# Values estimated by a neural network for possibly hypothetical materials

Li2OPb in F-43m; ML-r²SCAN; ħω_p 5.38 eV
non-crystalline Se0.56Bi0.24Si0.1S0.1; ML-r²SCAN+rVV10 (remark: a learned potential made the glass); elastic modulus 18.2 GPa
Br2AuGa in I4/mmm; ML-r²SCAN; heat of formation -0.40 eV/atom
LaIr5 on an AlGaAs2 (110) substrate; ML-r²SCAN with HSE06 band edges (remark: this method failed a lab check); n-type SBH 0.83 eV
Fd-3m MgAl2O4(100) on Pm-3m BaSnO3(110), fit 2; ML-r²SCAN+rVV10 with HSE06 band edges; barrier height for holes going from the film to the substrate -0.39 eV
NiSi on AlSb(001); ML-r²SCAN; interfacial energy γ 1.12 J m⁻²
P63/mmc MoS2(0001) on F-43m AlSb(110); ML-r²SCAN+rVV10 with HSE06 band edges; barrier height for holes going from the film to the substrate -0.54 eV
Hf2V4W5 in R3; ML-r²SCAN; ħω_p 3.61 eV